Estimates, from a fitted model

Columns: ML-estimated electronic dielectric constant; ML-estimated atomic volume [Å³]
Nd10S19 8, 21.8
NaP3 6.4, 23.3
AlInSb2 12, 31.2
Ba2Tm0.98Gd0.02NbO6 4.5, 14.81
AlSmSe3 6.8, 24.6
Ag0.8Li0.2Br 4.1, 24.9
B0.024Al0.096Ga0.38In0.5P 9, 22.4
PrBiO3 5.4, 16.04